Surrogate-model predictions for known or invented materials

Calculations on the point defect N_S in VTiRbS4 [Cm, no. 8] with ML-r²SCAN+rVV10 with HSE06 band edges (remark: further charges may be stable) yield a transition level above valence band (0/-1) of 0.22 eV.
Calculations on O on Sb's site in Al8SbAs7 [F-43m] with ML-HSE06 hybrid DFT (remark: further charges may be stable) yield a transition level above valence band (0/-1) of 1.36 eV.
Calculations on the point defect Vac_O in MgTi2O5 (magnesium dititanate) [P-1, no. 2] with ML-r²SCAN with HSE06 band edges (remark: further charges may be stable) yield a transition level above valence band (0/-1) of 4.16 eV.
With ML-HSE06 hybrid DFT, we obtain for a samarium dopant on a copper site in CuBe$_{2}$P$_{2}$N$_{5}$ [C222$_{1}$, no. 20] (remark: further charges may be stable; 4f levels left out) a transition level above valence band (0/-1) of 3.37 eV.
With ML-HSE06 hybrid DFT, we obtain for Mg on Ga's site in Ag2Ga2Te3Se [C2] (remark: further charges may be stable) a transition level above valence band (0/-1) of 0.02 eV.
With ML-HSE06 hybrid DFT, we obtain for Be vacancy in GdBe3As3 [R-3] (remark: further charges may be stable) a transition level above valence band (0/-1) of 0.00 eV.
With ML-DD-RSH-CAM, we obtain for W on Se's site in Cu2CdSnSe2S2 [Fmm2] (remark: further charges may be stable) a transition level above valence band (0/-1) of 1.29 eV.
Calculations on the point defect Al_Ga in GaAs (gallium(III) arsenide) [F-43m, no. 216] with ML-r²SCAN with HSE06 band edges (remark: further charges may be stable) yield a transition level above valence band (0/-1) of 1.75 eV.
With ML-HSE06 hybrid DFT, we obtain for the point defect Nb_Hf in ordered Hf0.75Zr0.25O2 [P1, no. 1] (remark: further charges may be stable) a transition level above valence band (0/-1) of 4.22 eV.
With ML-HSE06 hybrid DFT, we obtain for Mg on Al's site in BaAlSiO4F [C2/c] (remark: further charges may be stable) a transition level above valence band (0/-1) of 0.93 eV.
Calculations on the point defect H_i in GaHoPO [P63/mmc, no. 194] with ML-HSE06 hybrid DFT (remark: further charges may be stable; 4f levels left out) yield a transition level above valence band (0/-1) of 0.65 eV.
With ML-r²SCAN+rVV10 with HSE06 band edges, we obtain for the point defect Vac_Se in Al2CoSe4 [P-42c, no. 112] (remark: further charges may be stable) a transition level above valence band (0/-1) of 1.89 eV.
With ML-HSE06 hybrid DFT, we obtain for the point defect As_S in P2S7 [P21/c, no. 14] (remark: further charges may be stable) a transition level above valence band (0/-1) of 2.01 eV.
With ML-r²SCAN with HSE06 band edges, we obtain for the point defect B_H in C6H12N10O3 [P-1, no. 2] (remark: further charges may be stable) a transition level above valence band (0/-1) of 3.52 eV.
With ML-r²SCAN+rVV10 with HSE06 band edges, we obtain for the point defect Al_Si in olivine-type Ca2SiSe4 (remark: further charges may be stable) a transition level above valence band (0/-1) of 0.74 eV.
Calculations on the point defect Ni_Mg in VMg2N3 [Cmc21, no. 36] with ML-HSE06 hybrid DFT (remark: further charges may be stable) yield a transition level above valence band (0/-1) of 2.62 eV.
With ML-HSE06 hybrid DFT, we obtain for the point defect Sc_Ge in cubic pyrochlore scandium digermanate (remark: further charges may be stable) a transition level above valence band (0/-1) of 0.81 eV.
With ML-r²SCAN with HSE06 band edges, we obtain for the point defect Li_Mg in Mg2NF [I41/amd, no. 141] (remark: further charges may be stable) a transition level above valence band (0/-1) of 1.15 eV.
Calculations on Ag vacancy in Ag2SrGeTe3Se [Cm] with ML-r²SCAN+rVV10 with HSE06 band edges (remark: further charges may be stable) yield a transition level above valence band (0/-1) of 0.03 eV.
With ML-DD-RSH-CAM, we obtain for interstitial K in KGaTiO4 [I-4] (remark: further charges may be stable) a transition level above valence band (0/-1) of 7.59 eV.
With ML-HSE06 hybrid DFT, we obtain for the point defect N_Te in CdCu2SiTe3Se [Cm, no. 8] (remark: further charges may be stable) a transition level above valence band (0/-1) of 0.03 eV.
Calculations on Sc on Sr's site in SrAgScSe3 [Pnma] with ML-r²SCAN with HSE06 band edges (remark: further charges may be stable) yield a transition level above valence band (0/-1) of 1.57 eV.
Calculations on Zr on Y's site in YSc3O6 [P21/m] with ML-r²SCAN with HSE06 band edges (remark: further charges may be stable) yield a transition level above valence band (0/-1) of 4.44 eV.
Calculations on the point defect Vac_N in Ca2OCN2 [R-3m, no. 166] with ML-r²SCAN with HSE06 band edges (remark: further charges may be stable) yield a transition level above valence band (0/-1) of 4.57 eV.
Calculations on the point defect Pb_Se in PbSe (lead(II) selenide) [Cmcm, no. 63] with ML-DD-RSH-CAM (remark: further charges may be stable) yield a transition level above valence band (0/-1) of 0.78 eV.
With ML-HSE06 hybrid DFT, we obtain for the point defect Vac_Na in Na3BAs2 [C2/c, no. 15] (remark: further charges may be stable) a transition level above valence band (0/-1) of 0.17 eV.
Calculations on the point defect Ca_In in In3Ca3P5 [C2/c, no. 15] with ML-r²SCAN with HSE06 band edges (remark: further charges may be stable) yield a transition level above valence band (0/-1) of 0.02 eV.
Calculations on the point defect Vac_Am in AmRb5O4 [Pmmn, no. 59] with ML-HSE06 hybrid DFT (remark: further charges may be stable) yield a transition level above valence band (0/-1) of 1.22 eV.
With ML-r²SCAN+rVV10 with HSE06 band edges, we obtain for the point defect Va_Ag in VAg3Se3S [R3m, no. 160] (remark: further charges may be stable) a transition level above valence band (0/-1) of 0.16 eV.
With ML-r²SCAN with HSE06 band edges, we obtain for the point defect Vac_H in FrH (francium hydride) [Fm-3m, no. 225] (remark: further charges may be stable) a transition level above valence band (0/-1) of 3.16 eV.
With ML-DD-RSH-CAM, we obtain for the point defect Ge_As in As2S3 (diarsenic trisulfide) [P-1, no. 2] (remark: further charges may be stable) a transition level above valence band (0/-1) of 1.18 eV.
Calculations on In on Ga's site in ZnGa2Te4 [I-4] with ML-r²SCAN+rVV10 with HSE06 band edges (remark: further charges may be stable) yield a transition level above valence band (0/-1) of 1.87 eV.